Machine-learning estimates, not calculations

Formula; Space group; Case; Functional; Remark; Trap level Et − Ev (0/-1) [eV]
monoclinic HfO2; P21/c; Lu on Hf's site next to Na on Hf's site; ML-DFT-HSE06; shallow levels aren't counted; 0.87